# Approximate values from a learned model for known or invented materials

| Crystal | Symmetry | Method | Predicted band gap [eV] |
|---|---|---|---|
| KVOBr4 | C2 | ML-r²SCAN+rVV10 | 0.95 |